Surrogate-model predictions

compound & functional & remark & work of separation per unit area [J m-2] \\
\hline
Im3̄ IrAs₃(100) covered by Pm3̄m ZrIr₃(100) & surrogate r2SCAN+rVV10 & this method failed a lab check: work of separation & 3.44 \\
P6₃mc CdBr₂(0001) covered by Fd3̄m MgCu₂(100) & surrogate r2SCAN+rVV10 & this method failed a lab check: work of separation & 0.34 \\
Pa-3 PtP2(110) on I-42d CuBSe2(101) & surrogate r2SCAN+rVV10 & - & 1.48 \\
Im3̄m Li(110) covered by I4/mmm SrGa₄(103) & surrogate r2SCAN+rVV10 & - & 1.43 \\
Pm-3m TbMg(100) on R-3 MnTiO3(01-12) & surrogate r2SCAN+rVV10 & this method failed a lab check: work of separation & 3.14 \\
I4₁md NbAs(001) covered by P6₃/mmc Os(101̄1) & surrogate r2SCAN+rVV10 & - & 5.69 \\
P4̄3m Cu₃NbS₄(110) covered by R3c BiAlO₃(112̄0) & surrogate r2SCAN+rVV10 & - & 0.96 \\
P6₃/mmc Co(0001) covered by P3̄1c Ti₆O(0001) & surrogate r2SCAN+rVV10 & - & 5.2 \\
R-3c InF3(0001) on P42/nmc ZrO2(100) & surrogate r2SCAN+rVV10 & - & 1.33 \\
P3̄m1 Ge₂As₂Te₅(0001) covered by Pnma PdSi(101) & surrogate r2SCAN+rVV10 & this method failed a lab check: work of separation & 1.02 \\
P4₂/mnm MgF₂(110) covered by Fm3̄m Th(100) & surrogate r2SCAN+rVV10 & this method failed a lab check: work of separation & 0.84 \\
C2/m Ni3Sn4(100) on P-3m1 CaZn2As2(10-11) & surrogate r2SCAN+rVV10 & this method failed a lab check: work of separation & 1.5 \\
Fm3̄m Na₂O(110) covered by Fm3̄m Co₂MnGa(100) & surrogate r2SCAN+rVV10 & this method failed a lab check: work of separation & 1.9 \\
P3̄m1 BaMg₂Bi₂(101̄1) covered by I4₁md TaAs(001) & surrogate r2SCAN+rVV10 & this method failed a lab check: work of separation & 1.63 \\
I4/mmm Sr₂ZnN₂(110) covered by Pnma ZrPtGe(001) & surrogate r2SCAN+rVV10 & this method failed a lab check: work of separation & 1.71 \\
Pnma YScO₃(001) covered by P4₂/mnm IrO₂(100) & surrogate r2SCAN+rVV10 & this method failed a lab check: work of separation & 3.58 \\
P4₁32 Ta₃Al₂C(100) covered by Fm3̄m HfC(100) & surrogate r2SCAN+rVV10 & - & 3.36 \\
Fd-3m TiW(110) [bcc (110)] on Fm-3m ZrN(100) & surrogate r2SCAN+rVV10 & - & 2.7 \\
R3̄m KLaO₂(0001) covered by P6₃/mmc La(0001) & surrogate r2SCAN+rVV10 & this method failed a lab check: work of separation & 0.29 \\
Fm3̄m Pb(111) covered by Pnma Fe₃C(010) & surrogate r2SCAN+rVV10 & - & 2.14 \\
Cmcm Pd3S(001) on I-42d CuGaS2(110) & surrogate r2SCAN+rVV10 & this method failed a lab check: work of separation & 1.36 \\
Fm3̄m SrF₂(110) covered by Pca2₁ HfO₂(110) & surrogate r2SCAN+rVV10 & - & 1.39 \\
Pm3̄m Ti₃AlN(110) covered by R3̄ Mo₃Te₄(011̄2) & surrogate r2SCAN+rVV10 & - & 2.44 \\
Pnma LaYO₃(110) covered by Cmcm CaTi₂O₄(010) & surrogate r2SCAN+rVV10 & this method failed a lab check: work of separation & 2.11 \\